Estimates, from a fitted model

For each compound: ML-estimated fundamental band gap [eV]; ML-estimated Debye temperature [K]; ML-estimated formation enthalpy [eV atom⁻¹]; ML-estimated bulk modulus K [GPa]; ML-estimated tensile modulus [GPa]
Cd₀.₈₅GeLi₂Mg₀.₁₅Te₄ (No. 121): 1.10 178 -0.59 30 29
Te₀.₉₉₅S₀.₀₀₅: 0.37 151 -0.02 19 43
Cd₀.₃Hg₀.₇I₂: 2.62 96.4 -0.43 14 17
Fe₂K₂Sb₂Se₉: 1.09 163 -0.54 19 24
GdMoO4I: 2.27 246 -2.47 53 61
SbSeN0.8Cl0.2: 1.38 195 -0.06 31 42
Sr₀.₈₃Ba₀.₁₇Cu₂O₂ (No. 141): 3.19 282 -1.59 80 71
Mg₂As₂S₅: 2.40 291 -0.85 33 52
TlAg₀.₂₅Cs₀.₇₅Te₂: 0.73 120 -0.54 17 24
Ge₀.₉Sn₀.₁Bi₂Te₄: 0.21 155 -0.22 35 49
Cu₂BaGeTe₄: 0.85 193 -0.60 36 46
PbZn₂I₂NCl: 2.60 161 -0.68 26 35
SiInTlO₄: 3.61 323 -2.19 78 100
ZnLi₂SiS₄: 3.96 373 -1.22 51 57
lithium aluminum disulfide: 4.84 420 -1.50 50 60
GaP₀.₉₁Sb₀.₀₉: 1.98 417 -0.47 80 130
SnS₀.₉Se₁.₁: 1.55 198 -0.47 32 49
GaNaSe₂: 2.93 207 -1.02 31 37
K2SrNb2O7: 3.40 446 -2.89 90 130
VNaCs₂I₆: 1.71 105 -1.30 13 16
Na₀.₄Li₁.₆EuGeS₄: 2.50 291 -1.45 43 58
Cd0.2Ga0.8Sb0.86Te0.14: 0.70 237 -0.23 55 70
NaNb₀.₂Ta₀.₈O₃: 3.73 485 -2.83 140 190
BaZrO₀.₄Se₂.₆: 1.38 235 -2.12 65 79
Bi₄.₆La₀.₄IO₇: 2.52 203 -1.41 48 63
Br₀.₁I₀.₉Cl: 1.97 113 -0.25 8 12
Pb₀.₂Sr₀.₈F₂: 7.00 337 -3.79 71 90
CdCsTe₃Y: 1.82 143 -1.23 20 30
LiSb: 0.57 217 -0.44 29 37
BiGaSr₂O₅: 3.24 333 -2.38 90 110
Ag₃Ni₃K₇Se₈: 1.04 171 -0.79 24 30
Ga₅SnSr₄O₁₂: 4.16 368 -2.57 90 100